crystal  symmetry  system  functional  surface energy σ [J m-2]
Ca-Pt-Bi compound Ca2PtBi  P4/mmm, tetragonal  (211) surface plane  ML-r²SCAN  0.62
Sc2Cd3Ag3  Pmmm  (100) surface  ML-r²SCAN  1.09
Ni6SnGe (nickel tin germanide)  P4/mmm, tetragonal  (110) surface plane  ML-PBEsol  2.10
InAgBe2Se4 (indium silver beryllium selenide)  I-42m, tetragonal  (001) surface plane  ML-r²SCAN  0.54
GaSeBr(100)  Pnma, orthorhombic  -  ML-r2SCAN+rVV10  0.16
NaBaAs (sodium barium arsenide)  Pnma, orthorhombic  (101) surface plane  ML-r2SCAN+rVV10  0.63
Mn2GeC(10-12)  P63/mmc, hexagonal  -  ML-r²SCAN  1.51
ScPtSi2 (scandium platinum silicide)  Cmcm, orthorhombic  (110) surface plane  ML-r²SCAN  1.27
Mn-Co-Al compound MnCo14Al  Cmmm, orthorhombic  (021) surface plane  ML-r²SCAN  2.45
Nb-In-Bi compound Nb3InBi  Pmma, orthorhombic  (001) surface plane  ML-r2SCAN+rVV10  0.30
W2MoTe6 (tungsten molybdenum telluride)  P-6m2, hexagonal  (10-10) surface plane  ML-r²SCAN  0.64
SrLiB3S6(111)  Cc, monoclinic  -  ML-r²SCAN  0.31
MoFe2ZnN (molybdenum iron zinc nitride)  P4/mmm, tetragonal  (112) surface plane  ML-r²SCAN  1.80
Ga2Ta6Ge9As(11-1)  C2, monoclinic  -  ML-r²SCAN  1.52
Ba2UAs3 (barium uranium arsenide)  C2/m, monoclinic  (30-1) surface plane  ML-r²SCAN  0.53
Nb3Co2Si3Ni  P-62m  (10-11) surface  ML-r²SCAN  2.56
La-Au-Zn compound LaAu2Zn5  Immm, orthorhombic  (123) surface plane  ML-r2SCAN+rVV10  1.17
V-Ru-Rh-Ga compound VRu3RhGa3  R-3m, rhombohedral  (11-20) surface plane  ML-PBEsol  2.20
Nb5TiGe6P5Te(100)  P4mm, tetragonal  -  ML-r²SCAN  1.42
Nb3Ga2B4 (niobium gallium boride)  Immm, orthorhombic  (100) surface plane  ML-r²SCAN  2.29
TaFeAs  F-43m  (100) surface  ML-r²SCAN  2.70
ZnNi9SnO12  P-1  (010) surface  ML-r2SCAN+U  1.22
Ir-In compound IrIn  Pm-3m, cubic  (211) surface plane  ML-r²SCAN  1.24
LaAlGe3 (lanthanum aluminum germanide)  R-3m, rhombohedral  (0001) surface plane  ML-r²SCAN  0.69